About these data: all values are estimated by a machine-learned model of the named method and are neither calculated nor measured. Some random noise has been added.

In the ML-estimated r2SCAN+rVV10 description of the Al(001)-on-Ga2O3(010) (β-gallia structure) interface carrying 5.8e14 F atoms per square centimetre (remark: this method failed a lab check: a work of adhesion's change between two substrates), the relaxed separation energy per unit area is 2.4 J/m².
For an interface between LaB6 and Si(111) containing an interstitial Na atom (remark: an idealized interface), ML-estimated r2SCAN gives the segregation energy (dopant energy at the best interface site minus that inside the semiconductor) as about -0.63 eV.
Evaluating the best-site segregation energy (interface minus semiconductor interior) for the Be_Ge substitutional defect at the junction of Lu3Si5 (AlB2 type with ordered vacancies) and Ge(110) (remark: an idealized interface) with ML-estimated r2SCAN gives -0.7 eV.
Density functional theory with ML-estimated HSE06 puts the defect-pair binding energy (all species neutral, positive for attraction) for the 1NN complex of the Nb_Al substitutional defect with Sb at a site normally held by O in Al2O3 (C2/m) at 3.9 eV.
